{"formula": "a-BiON0.333", "xc": "ML-r²SCAN+rVV10", "remark": "a learned potential made the glass", "density ρ [g/cc]": 8.08}
{"formula": "tetragonal TiSnO4", "sg": "I4_1md, tetragonal", "case": "H_i defect, defect formation energy minimized over growth conditions", "xc": "ML-r²SCAN with HSE06 band edges", "remark": "further charges may be stable", "energy of defect formation with the Fermi level at the gap centre [eV]": -0.30}